Estimates from a network trained on simulations for materials that may not exist:

compound, functional, remark, work of separation [J/m²]
Ag(111) on PdSi(111) (MnP structure), ML-r2SCAN+rVV10, this method failed a lab check, 2.16
La(001) on HfC(001) (rock salt structure), ML-r2SCAN+rVV10, this method failed a lab check, 2.05
V(110)/CuAl2-type W₂B(101), ML-r2SCAN+rVV10, this method failed a lab check, 5.64
Ir(111)/fluorite-type CoSi₂(110), ML-r2SCAN+rVV10, this method failed a lab check, 4.69
CuAu(101)/Nb-terminated 211 MAX-type Nb₂AlC(0001), ML-r2SCAN+rVV10, this method failed a lab check, 4.12
Pt(001)/ζ-Fe2N-type W₂C(101), ML-r2SCAN+rVV10, this method failed a lab check, 4.72
CoAl(110)/rhombohedral oxyfluoride-type YOF(0001), ML-r2SCAN+rVV10, this method failed a lab check, 0.40
Ag(001) on BaWO4(101) (scheelite structure), ML-r2SCAN+rVV10, this method failed a lab check, 0.44
Os(0001) on ZrO2(210) (polar orthorhombic hafnia structure), ML-r2SCAN+rVV10, this method failed a lab check, 1.50
Ga(010)/wurtzite-type BeO(101̄0), ML-r2SCAN+rVV10, this method failed a lab check, 0.38
Cd(0001)/GeO₂(0001) (quartz type), ML-r2SCAN+rVV10, this method failed a lab check, 0.34
Os(0001)/TiAl-terminated antiperovskite-type Ti₃AlN(111), ML-r2SCAN+rVV10, this method failed a lab check, 5.99
Pt(111)/TiO₂(100) (rutile type), ML-r2SCAN+rVV10, this method failed a lab check, 0.66
K(110) on K-ended KMgF3(001) (cubic perovskite structure), ML-r2SCAN+rVV10, this method failed a lab check, 0.19
Ir(111)/anti-CdI2-type Ta₂C(011̄2), ML-r2SCAN+rVV10, this method failed a lab check, 4.75
Rh(001)/TiSi₂(010) (C54 type), ML-r2SCAN+rVV10, this method failed a lab check, 5.19